# Approximate values from a learned model for known or invented materials (not first-principles results)

With ML-r²SCAN, we obtain for HfNiRuCr in Pmmm an elastic stiffness constant C11 of 265 GPa.
Calculations on Cu2ZnSiO2P2 in C2 with ML-r²SCAN yield an elastic stiffness constant C11 of 158 GPa.
Calculations on Sr3Ni2 in C2/m with ML-r²SCAN yield an elastic stiffness constant C11 of 38 GPa.
Calculations on Ni3RuSi2 in P2_1/m with ML-r²SCAN yield an elastic stiffness constant C11 of 342 GPa.
With ML-r²SCAN, we obtain for La2Si3AuGa4 in P-4m2 an elastic stiffness constant C11 of 118 GPa.
Calculations on TiSnTe in Immm with ML-r²SCAN yield an elastic stiffness constant C11 of 148 GPa.
With ML-r²SCAN, we obtain for Zr20MnZn27 in P321 an elastic stiffness constant C11 of 177 GPa.
With ML-r²SCAN, we obtain for Cs5Sm2Cd2O4F13 in P1 an elastic stiffness constant C11 of 61 GPa.
With ML-r²SCAN, we obtain for Ba2MgSbN in P4/mmm an elastic stiffness constant C11 of 80 GPa.
Calculations on BaBiSn6 in P4/mmm with ML-r²SCAN yield an elastic stiffness constant C11 of 55 GPa.
With ML-r²SCAN, we obtain for CaAgSc6 in P4/mmm an elastic stiffness constant C11 of 84 GPa.
With ML-r2SCAN+rVV10, we obtain for RaY2Se4 in Pnma an elastic stiffness constant C11 of 87 GPa.
Calculations on Sc4RhAu5 in P4/mmm with ML-r²SCAN yield an elastic stiffness constant C11 of 149 GPa.
Calculations on Sr6TaInPdRh4 in R3m with ML-r²SCAN yield an elastic stiffness constant C11 of 75 GPa.
With ML-r2SCAN+rVV10, we obtain for C16H28Cl6MnN4 in P-1 an elastic stiffness constant C11 of 28 GPa.
Calculations on Ba2Ag2TeSF2 in P4mm with ML-r²SCAN yield an elastic stiffness constant C11 of 97 GPa.
With ML-r²SCAN, we obtain for Mn2Rh3Ge in I41/amd an elastic stiffness constant C11 of 315 GPa.
Calculations on Ca2BeZnFe2P2 in P4/nmm with ML-r²SCAN yield an elastic stiffness constant C11 of 144 GPa.
With ML-r²SCAN, we obtain for W4Pt in R-3m an elastic stiffness constant C11 of 508 GPa.
With ML-r²SCAN, we obtain for CaMg4Ge2 in Cmmm an elastic stiffness constant C11 of 95 GPa.
Calculations on Tm3Hf3Te9Se in Ia-3d with ML-r2SCAN+rVV10 yield an elastic stiffness constant C11 of 97 GPa.
Calculations on La21TmPd28Pt18 in C2/m with ML-r²SCAN yield an elastic stiffness constant C11 of 158 GPa.
Calculations on Ti3VSbP3O16 in P1 with ML-r²SCAN yield an elastic stiffness constant C11 of 177 GPa.
Calculations on Ba2NiMn in R3m with ML-r2SCAN+rVV10 yield an elastic stiffness constant C11 of 35 GPa.
Calculations on CaGa2H2 in P-3m1 with ML-r²SCAN yield an elastic stiffness constant C11 of 138 GPa.
With ML-r²SCAN, we obtain for Zn3ScN3 in R3m an elastic stiffness constant C11 of 279 GPa.
Calculations on Ca3ScO6 in R-3 with ML-r²SCAN yield an elastic stiffness constant C11 of 157 GPa.
With ML-r²SCAN, we obtain for VCoNi6 in Amm2 an elastic stiffness constant C11 of 352 GPa.
Calculations on LiMg8Au6 in R-3 with ML-r²SCAN yield an elastic stiffness constant C11 of 110 GPa.
With ML-r²SCAN, we obtain for BaIr2Ga2 in Fddd an elastic stiffness constant C11 of 144 GPa.
With ML-r²SCAN, we obtain for CaPd2Si2 in P4/nmm an elastic stiffness constant C11 of 164 GPa.
With ML-r²SCAN, we obtain for LaRh2Ga4 in Pnma an elastic stiffness constant C11 of 161 GPa.